Estimates for ideal, clean interfaces

formula & method & remark & work of separation [J/m^2] \\
\hline
Ir$_2$P(100)/Zr$_5$Ge$_3$(10$\bar{1}$0) & surrogate r2SCAN+rVV10 & - & 5.42 \\
Cmcm NbB(010) on F-43m ScPtSb(110) & surrogate r2SCAN+rVV10 & this method failed a lab check: work of separation & 3 \\
TiSi$_2$(010) (Cmcm)/Co$_2$FeAl(111) & surrogate r2SCAN+rVV10 & - & 4.86 \\
Sr$_2$NI(10$\bar{1}$4)/SrP(10$\bar{1}$0) & surrogate r2SCAN+rVV10 & - & 0.69 \\
Sb(0001)/Rb$_2$S(111) & surrogate r2SCAN+rVV10 & this method failed a lab check: work of separation & 0.2 \\
Ru$_7$B$_3$(10$\bar{1}$0)/MnAs(10$\bar{1}$1) & surrogate r2SCAN+rVV10 & - & 3.36 \\
K(110) on Sb2O3(100) (valentinite structure) & surrogate r2SCAN+rVV10 & this method failed a lab check: a work of adhesion's change between two substrates & 0.51 \\
LaMg$_2$(111)/Nb$_3$Pt(111) & surrogate r2SCAN+rVV10 & - & 2.96 \\
Ag(111)/BeSe(111)A & surrogate r2SCAN+rVV10 & this method failed a lab check: work of separation & 0.77 \\
YGe(001)/ScPd$_3$(100) & surrogate r2SCAN+rVV10 & - & 2.76 \\
TmAu(110)/Cu(110) & surrogate r2SCAN+rVV10 & - & 3.03 \\
Cd(0001) on Sr-ended SrSnO3(010) (orthorhombic perovskite structure) & surrogate r2SCAN+rVV10 & this method failed a lab check: a work of adhesion's change between two substrates & 0.68 \\
bcc W(110)/CoGa$_3$(111) & surrogate r2SCAN+rVV10 & - & 3.6 \\
I4/m Ba2CaWO6(101) on R-3m B6P(0001) & surrogate r2SCAN+rVV10 & - & 2.4 \\
TiH$_2$(101)/WTe$_2$(001) & surrogate r2SCAN+rVV10 & - & 0.53 \\
HfH$_2$(112)/KLaTe$_2$(10$\bar{1}$4) & surrogate r2SCAN+rVV10 & this method failed a lab check: work of separation & 1.21 \\